These calculated values have been blurred a little, so none is exact.

Approximate PBE0 E(0/1-) - E_VBM for the vacancy–Ca complex (VO–CaY) in C-type yttrium oxide: 5.16 eV.
For the vacancy–Si complex (VZn–SiZn) in wurtzite zinc oxide, approximate hybrid DFT (HSE06) gives the E(1+/0) - E_VBM as about 0.32 eV.
As for the F–Fe complex (F_i–Fe_Ga) in hexagonal gallium nitride (remark: Fe_Ga–F_i can rearrange into a lower defect), the E(0/1-) - E_VBM with approximate DFT (r2SCAN) comes out at about 1.28 eV.
What does approximate PBE0 give for the E(2+/1+) - E_VBM of F on O's site next to Sr on Hf's site in HfO2 (Pca21) (remark: the host may rearrange around F_O–Sr_Hf(+2); the host may rearrange around F_O–Sr_Hf(+1))? 0.50 eV.
If you need the E(1+/0) - E_VBM for the O–Al complex (ON–AlB) in h-boron nitride (P63/mmc, hexagonal), approximate DFT (r2SCAN) gives 3.37 eV.
In the case of the vacancy–N complex (VO–NO) in cubic yttrium oxide (Ia-3, cubic), the E(2+/1+) - E_VBM from approximate PBE0 is about 1.50 eV.
The value we adopt for the approximate DFT (r2SCAN) E(1+/0) - E_VBM of the C–Be complex (CN–BeB) in hexagonal boron nitride is -0.53 eV.
According to approximate hybrid DFT (HSE06), the E(5+/4+) - E_VBM for a N-on-O substitution (NO) in zircon-type ZrSiO4 (remark: N_O(+5) can rearrange into a lower defect; N_O(+5) may not be converged; the host may rearrange around N_O(+4); the host may rearrange around N_O(+5)) equals 0.7 eV.
System: Cl on O's site next to Cl on O's site in Cu2O (Pn-3m); functional: approximate hybrid DFT (HSE06); E(1-/2-) - E_VBM: 1.61 eV.
According to approximate PBE0, the E(1+/0) - E_VBM for the Mg–B complex (MgSi–BSi) in β-silicon nitride (P63/m, hexagonal) (remark: the host may rearrange around B_Si–Mg_Si(+1)) equals 0.97 eV.
With approximate hybrid DFT (HSE06), the E(5-/6-) - E_VBM for the H–Ta complex (H_i–Ta_Hf) in ferroelectric orthorhombic hafnium oxide (remark: some electrons of Ta_Hf–H_i(-5) may be the host's own; some electrons of Ta_Hf–H_i(-6) may be the host's own; Ta_Hf–H_i(-6) may not be converged) is about 4.9 eV.
Method: approximate PBE0; property: E(1+/1-) - E_VBM; structure: the vacancy–Al complex (VO–AlSi) in sinoite (disilicon dinitride oxide); value: about 2.18 eV.
At the approximate hybrid DFT (HSE06) level, the E(2-/3-) - E_VBM for a vacancy of Mo next to a vacancy of Mo in 2H-MoS2 (P63/mmc) (remark: v_Mo–v_Mo(-3) may not be converged; v_Mo–v_Mo can rearrange into a lower defect) is 1.21 eV.
Approximate hybrid DFT (HSE06) E(1+/1-) - E_VBM for the O–Cl complex (O_i–Cl_O) in monoclinic zirconia: 1.96 eV.
The E(2+/1+) - E_VBM that approximate DFT (r2SCAN) assigns to the Te–Au complex (TeSi–AuSi) in diamond cubic silicon (Fd-3m, cubic) (remark: at or just beyond a band edge in HSE06) is -0.39 eV.
Here the E(1+/0) - E_VBM for Si on Hf's site next to Ti on Hf's site in monoclinic HfO2 (P21/c) is given by approximate hybrid DFT (HSE06) as 1.03 eV.
System: Ca on Zr's site next to N on O's site in monoclinic ZrO2 (P21/c) (remark: the host may rearrange around Ca_Zr–N_O(0)); functional: approximate DFT (r2SCAN); E(1+/0) - E_VBM: 1.54 eV.
